A fitted model's guesses for materials that may not exist (not simulated directly):

Within ML-r²SCAN, a stack with a mixed oxide of scandium (75%) and titanium (25%) between amorphous SiO2 and amorphous HfO2 (remark: a learned potential made the glass; this method failed a lab check; the HfO2 is largely crystalline) is found to have a gate threshold voltage shift of -0.08 V.

Ca11AlP9 [Iba2] was studied in ML-r²SCAN and r²SCAN+rVV10, where its εs equals 17.

the interface of MgZnO (Mg fraction 0.25) with GaN (substrate: GaN(10−10)) was studied in ML-HSE06 with spin–orbit coupling (remark: this method failed a lab check), where its conduction band offset Ec(second layer) − Ec(first layer) equals 0.0 eV.

the PtTl/amorphous ZrO2 interface, with 2 O/nm² at the interface was studied in ML-r²SCAN (remark: a learned potential made the glass; this method failed a lab check), where its effective workfunction Φ_eff equals 4.7 eV.